Task: estimate the ML-r2SCAN result for AuPt2MgBa (#119).
Answer: Debye temperature 189 K